Properties predicted by machine learning:

Within an ML model of a learned potential, amorphous silicon lanthanum oxynitride (La/(Si+La) = 0.04, N/(N+O) = 0.16) is found to have a mass per unit volume of 2.55 g/cc.